Surrogate-model predictions

According to estimated r2SCAN+rVV10, monoclinic CaGa₄O₇(20-1) on monoclinic Ga₄GeO₈(20-1) has a separation work of 0.7 J/m2.
According to estimated r2SCAN+rVV10, tetragonal TiAl₃(112) on rhombohedral NaHoS₂(0001) (remark: this method failed a lab check: work of separation) has a separation work of 0.46 J/m2.
According to estimated r2SCAN+rVV10, hexagonal MoP(10-10) on orthorhombic PbZrO₃(001) (remark: this method failed a lab check: work of separation) has a separation work of 1.06 J/m2.
At the estimated r2SCAN+rVV10 level, Re(0001)/pseudobrookite-structured Ta₃N₅(011) (remark: this method failed its lab check) shows an ideal work of separation (W_sep) of 2.07 J/m2.
At the estimated r2SCAN+rVV10 level, orthorhombic FeAl₆(111) on cubic PdGa(100) shows a separation work of 2.65 J/m2.
According to estimated r2SCAN+rVV10, trigonal Sb₂Te(0001) on hexagonal LiO(10-10) (remark: this method failed a lab check: work of separation) has a separation work of 0.26 J/m2.
According to estimated r2SCAN+rVV10, cubic LaPt₂(110) on cubic ZnTe(110) (remark: this method failed a lab check: work of separation) has a separation work of 1.37 J/m2.
According to estimated r2SCAN+rVV10, V(110)/β-YF3-structured YF₃(111) (remark: this method failed a lab check: a work of adhesion's change between two substrates) has an ideal work of separation (W_sep) of 1.14 J/m2.
According to estimated r2SCAN+rVV10, orthorhombic Rb₂S₃(010) on cubic ZnS(100) has a separation work of 0.78 J/m2.
At the estimated r2SCAN+rVV10 level, tetragonal Zr₃Si(110) on cubic CoAl(110) shows a separation work of 3.8 J/m2.
According to estimated r2SCAN+rVV10, hexagonal Ti₂GaN(0001) on cubic NdB₆(111) has a separation work of 4.01 J/m2.
According to estimated r2SCAN+rVV10, cubic YNi₂(110) on cubic Cu(111) has a separation work of 3.36 J/m2.
At the estimated r2SCAN+rVV10 level, tetragonal CaHI(001) on cubic NaBr(100) shows a separation work of 0.26 J/m2.
At the estimated r2SCAN+rVV10 level, cubic LaH₂(111) on cubic Co(100) shows a separation work of 2.54 J/m2.
At the estimated r2SCAN+rVV10 level, cubic LiZn(110) on cubic Cr(100) shows a separation work of 2.03 J/m2.
According to estimated r2SCAN+rVV10, P6/mmm TiB2(0001) on P63/mmc ZrNi3(10-11) has a separation work of 5.61 J/m2.
At the estimated r2SCAN+rVV10 level, tetragonal Sn(100) on tetragonal AlInP₂(112) [zincblende (110)] (remark: this method failed a lab check: work of separation) shows a separation work of 0.81 J/m2.
According to estimated r2SCAN+rVV10, tetragonal Hf₃Ge₂(100) on cubic TmIn₃(100) has a separation work of 2.54 J/m2.
According to estimated r2SCAN+rVV10, R-3m RbLuS2(0001) on P-3m1 Er2O2Se(0001) has a separation work of 0.27 J/m2.
According to estimated r2SCAN+rVV10, cubic MgAu(111) on rhombohedral KPrTe₂(0001) (remark: this method failed a lab check: work of separation) has a separation work of 0.55 J/m2.
According to estimated r2SCAN+rVV10, tetragonal MgSb₂O₆(001) on tetragonal HfSiO₄(101) has a separation work of 1.71 J/m2.
At the estimated r2SCAN+rVV10 level, hexagonal MoP(10-11) on cubic ZrRu(100) shows a separation work of 4.14 J/m2.
According to estimated r2SCAN+rVV10, monoclinic TaTe₂(20-1) on rhombohedral ZnPtF₆(01-12) (remark: this method failed a lab check: work of separation) has a separation work of 0.35 J/m2.
According to estimated r2SCAN+rVV10, cubic V₃Ge(110) on cubic OsSi(110) (remark: this method failed a lab check: work of separation) has a separation work of 5.87 J/m2.
According to estimated r2SCAN+rVV10, I4/mmm WSi2(001) on I4/mcm V5Si3(100) has a separation work of 4.94 J/m2.
According to estimated r2SCAN+rVV10, cubic Pb(110) on monoclinic TaSb₂(20-1) has a separation work of 1.15 J/m2.
According to estimated r2SCAN+rVV10, orthorhombic CrB₄(100) on rhombohedral Bi₄Se₃(0001) has a separation work of 2.11 J/m2.
According to estimated r2SCAN+rVV10, TiAl(101)/monoclinic tungsten trioxide-structured WO₃(001) (remark: this method failed a lab check: a work of adhesion's change between two substrates) has an ideal work of separation (W_sep) of 2.29 J/m2.
At the estimated r2SCAN+rVV10 level, P-6m2 NbN(10-10) on P-3m1 MgI2(0001) (remark: this method failed a lab check: work of separation) shows a separation work of 0.27 J/m2.
At the estimated r2SCAN+rVV10 level, hexagonal V₂AlC(10-10) on tetragonal Hf₂Si(101) shows a separation work of 2.55 J/m2.
According to estimated r2SCAN+rVV10, cubic LaPt₂(111) on orthorhombic SnWO₄(010) (remark: this method failed a lab check: work of separation) has a separation work of 3.15 J/m2.
According to estimated r2SCAN+rVV10, Ca(001)/Mo-terminated rhombohedral MoB2-structured MoB₂(0001) (remark: this method has passed no lab check, and failed one on pairs that react) has an ideal work of separation (W_sep) of 2.05 J/m2.